Output of a DFT surrogate for materials that may not exist (not first-principles results):

CuSi₂N₃ (Cc, No. 9)
functional: ML-r2SCAN
conduction-band effective mass: 0.48 m_0

Li2Nb3C3 (P1)
functional: ML-r2SCAN
incompressibility: 138 GPa